Output of a DFT surrogate for real and hypothetical materials (not simulated directly).

Calculations on amorphous Hf39Ta33Al28 oxide with ML-DFT-r2SCAN (remark: a learned potential made the glass) yield a static dielectric constant of 16. With ML-r2SCAN+rVV10 with HSE06 band edges, we obtain for a F$_\text{Te}$ center in barium calcium telluride (BaCaTe$_{4}$) [P4/nbm] (remark: further charges may be stable) an ε(0/−1) − E$_{v}$ of 0.0 eV. With ML-r2SCAN+U and HSE06, we obtain for Y23Fe8SbO48 [P1] an optical dielectric constant of 4.1. Calculations on Y2FePt3 [R-3m] with ML-DFT-r2SCAN yield a G-modulus of 66 GPa. Calculations on bismuth palladium selenide (BiPdSe) [P2$_{1}$3] with ML-PBEsol with spin–orbit coupling yield a ρ(300 K) of 52 μΩ-cm. Calculations on monolayer SnS$_{2}$/Ti$_{2}$CCl$_{2}$ with ML-r2SCAN+rVV10 yield a work of adhesion W$_{adh}$ for rigid separation of 0.2 J/m². With ML-DFT-r2SCAN, we obtain for a V$_\text{F}^{0}$ center in silver hexafluorotantalate [Ia-3] (F-rich) an energy of formation of 5.3 eV. With ML-r2SCAN with HSE06 band edges, we obtain for Y2Au on AlGaN2(000-1) (remark: this method failed a lab check) a Schottky barrier to the conduction band of 1.7 eV. With ML-DFT-r2SCAN, we obtain for the (0001) face of manganese barium silicide (MnBa$_{2}$Si) [P6$_{3}$/mmc] a work function Φ of 2.7 eV. Calculations on MnAl$_{8}$PW$_{5}$ [Cmcm] with ML-DFT-r2SCAN yield a G-modulus of 109 GPa. Calculations on (PH$_{4}$)Cl·3HF(-213) [P1] (from the bulk band edges) with ML-DFT-HSE06 yield an ionization potential of 7.9 eV. With ML-DFT-r2SCAN, we obtain for the interface between NiZr and a-Al$_{2}$O$_{3}$ (remark: a learned potential made the glass; this method failed a lab check) an effective work function (EWF) of 3.7 eV. Calculations on amorphous As43Sr34Al23 oxide with ML-DFT-r2SCAN (remark: a learned potential made the glass) yield a predicted gap with tail states of 3.7 eV. Calculations on HoPtAu intermetallic [P-62m] with ML-DFT-r2SCAN yield a plasma frequency of 3.7 eV. Calculations on RbLi2BSe3(201) [Pnma, no. 62] (from the bulk band edges) with ML-DFT-r2SCAN yield an ionization potential of 4.9 eV. Calculations on Sr2Sn [Pnma] with ML-DFT-r2SCAN yield an optical dielectric constant of 13. Calculations on interstitial H in HfO2 [P21/c] with an ML model of the study of a defect (r2SCAN, against HSE06's band edges, with one trapped carrier's self-interaction removed) (remark: further charges may be stable) yield an E$_{form}$ (mid-gap Fermi level, growth conditions favoring the defect) of 1.1 eV. With ML-r2SCAN+rVV10, we obtain for mercury indium bromide (HgIn$_{2}$Br$_{4}$) [Pbam] a heat of formation of -0.7 eV/atom. Calculations on RbAu(SO$_{4}$)$_{2}$ [P-1] with ML-DFT-r2SCAN yield a predicted band-gap energy of 2.0 eV. Calculations on a dilute Hf solute in Ta [Im-3m] with ML-DFT-r2SCAN yield an enthalpy of dissolution of the solute from its elemental form of 0.5 eV. Calculations on Hf2TlCu3RhTe6 [R-3m] with ML-DFT-HSE06 yield a predicted band-gap energy of 0.0 eV. With ML-DFT-r2SCAN, we obtain for titanium oxide (Ti$_{3}$O$_{2}$) [R-3c] a compression modulus of 214 GPa. With ML-DFT-r2SCAN, we obtain for the (221) face of tungsten beryllium silicide (W$_{2}$Be$_{3}$Si) [P4$_{3}$32] a surface energy γ of 2.7 J/m². Calculations on a F$_\text{O}$ center in scandium(III) oxide [C2/m] (in the growth that favours it most) with ML-r2SCAN with HSE06 band edges (remark: further charges may be stable) yield a defect formation energy at mid-gap of -1.5 eV. With ML-DFT-r2SCAN, we obtain for Ta$_{6}$W$_{3}$Ag intermetallic [P2$_{1}$/m] a plasma frequency of 3.4 eV. Calculations on N on In's site in InAlN2 [Pmc21] (in the growth that favours it most) with ML-r2SCAN with HSE06 band edges (remark: further charges may be stable) yield a defect formation energy at mid-gap of 6.4 eV. Calculations on the MgAl$_{2}$C$_{2}$(0001)/MgAl$_{2}$C$_{2}$(10-11) heterointerface with ML-r2SCAN+rVV10 with HSE06 band edges yield a band offset VBM(film) − VBM(substrate) of -0.1 eV. Calculations on the CuInS$_{2}$(110)/FeSe$_{2}$(010) interface with ML-r2SCAN+rVV10 (remark: this method failed a lab check) yield an ideal work of separation of 0.9 J/m². With ML-DFT-r2SCAN, we obtain for Ba$_{5}$V$_{3}$O$_{12}$N [P2/c] (remark: without LO-TO splitting) a top zone-centre optical mode of 1058 cm^-1. With ML-DFT-r2SCAN, we obtain for strontium gold oxide (SrAuO$_{2}$) [P-3] a predicted band-gap energy of 1.6 eV. Calculations on lanthanum vacancy (V$_\text{La}$) diffusion in La$_{8}$As$_{5}$Sb [I-4] (path: the easiest) with ML-r2SCAN on a learned potential's paths yield an E$_{mig}$ of 1.2 eV. Calculations on HfGe2 on Si(001) with ML-r2SCAN with HSE06 band edges (remark: this method failed a lab check) yield a Schottky barrier to the conduction band of 0.3 eV.